AlNiSc (space group #62); ML-r²SCAN, from the Fermi surface; average plasma frequency 3.49 eV
FeMg$_{3}$O$_{6}$ (space group #148); ML-r²SCAN+U; plasma frequency 1.22 eV
AlY$_{4}$Se$_{3}$ (space group #139); ML-r2SCAN; plasma frequency 3.32 eV
Rh$_{2}$LiAs (space group #225); ML-r2SCAN; plasma frequency 3.98 eV
face-centered cubic Pa; ML-r2SCAN; plasma frequency 8.10 eV
CoTi$_{6}$As$_{2}$ (space group #189); ML-r2SCAN; plasma frequency 2.85 eV
Co$_{9}$W$_{2}$Ti (space group #166); ML-r2SCAN; plasma frequency 2.64 eV
Nb$_{4}$Sr$_{3}$AmO$_{12}$ (space group #123); ML-r2SCAN; plasma frequency 3.35 eV
NbCu$_{2}$Ge (space group #123); ML-r²SCAN, from the Fermi surface; average plasma frequency 4.71 eV
GdBiTe (space group P4/nmm); ML-r2SCAN; plasma frequency 4.36 eV
RhMo$_{2}$Ta$_{6}$ (space group #12); ML-r2SCAN; plasma frequency 4.45 eV
Mn6As4Pd14Rh (space group P1); ML-r2SCAN; plasma frequency 2.74 eV
Mg5IrPd4 (space group P4/mmm); ML-r2SCAN; plasma frequency 5.46 eV
Au$_{6}$PdInLaSrK$_{3}$ (space group #160); ML-r²SCAN+rVV10; plasma frequency 3.56 eV
VIn3B2Rh2 (space group P-43m); ML-r2SCAN; plasma frequency 3.12 eV
Al$_{3}$Pt$_{2}$Ca (space group #12); ML-r2SCAN; plasma frequency 4.07 eV
Y6Ge3PPtRh4 (space group P3m1); ML-r2SCAN; plasma frequency 2.88 eV
Bi$_{2}$Mg$_{7}$ (space group #164); ML-r2SCAN; plasma frequency 5.11 eV
Ga$_{3}$CoCa$_{3}$Si$_{2}$ (space group #189); ML-r2SCAN; plasma frequency 2.86 eV
Ni$_{6}$TaTe (space group #123); ML-r2SCAN; plasma frequency 3.07 eV
Au$_{3}$Ca$_{12}$Pd (space group #123); ML-r2SCAN; plasma frequency 2.90 eV
RhSnCo$_{2}$Mn$_{2}$Hf (space group #187); ML-r2SCAN; plasma frequency 2.84 eV
Sc2Ir3Ga5 (space group Ibam); ML-r2SCAN; plasma frequency 2.13 eV
GaScY (space group #63); ML-r2SCAN; plasma frequency 2.67 eV
GaMgLa$_{2}$ (space group #63); ML-r2SCAN; plasma frequency 2.30 eV
GaPd4Te4Se4 (space group F-43m); ML-r²SCAN, from the Fermi surface; average plasma frequency 2.27 eV
Fe$_{5}$V$_{4}$Nb (space group #123); ML-r2SCAN; plasma frequency 4.33 eV
InNiU (space group #189); ML-r2SCAN; plasma frequency 1.58 eV
Ni$_{4}$CrAl$_{3}$Lu$_{2}$Nd$_{6}$ (space group #38); ML-r2SCAN; plasma frequency 1.97 eV
AlGa$_{4}$In$_{3}$Mg$_{2}$ (space group #115); ML-r2SCAN; plasma frequency 6.26 eV
GaIn (space group P4/mmm); ML-r2SCAN; plasma frequency 9.91 eV
Pt$_{4}$Ni$_{3}$Mo$_{2}$ (space group #12); ML-r2SCAN; plasma frequency 3.30 eV